{"compound": "a-Hf0.9Sr0.1O1.9 on a Ge7Sn substrate", "method": "ML-r2SCAN with hybrid band edges", "remark": "a learned potential made the glass; this method failed a lab check", "ΔEc (insulator minus the semiconductor) [eV]": 3.2}
{"compound": "Tb2S3 (terbium(III) sulfide)", "space_group": "#62", "system": "terbium-site zirconium", "method": "ML-r2SCAN with HSE06 band edges", "remark": "further charges may be stable; 4f levels left out", "(+/0) defect level above the top of the valence band [eV]": 1.3}